Estimated by a model fitted to DFT

* HfO2 (space group P21/c), Fe migration by the interstitial mechanism, monoclinic, charge +3: ML-r2SCAN meta-GGA migration barrier 3.25 eV
* cubic boron arsenide, Ga–Ag defect pair (Ga_As–Ag_B): surrogate HSE06 hybrid DFT (remark: shallow levels aren't counted) acceptor ionization energy (0/-) 0.72 eV
* Cu2O (space group Pn-3m), Al on Cu's site next to interstitial Cu: ML-estimated HSE06 hybrid DFT binding energy (> 0 is attractive) for neutral defects 0.46 eV
* zircon-type ZrSiO4, Ga–As defect pair (Ga_Zr–As_O): ML-HSE06 hybrid DFT (remark: shallow levels aren't counted) transition level (2+/0) above E_v 2.41 eV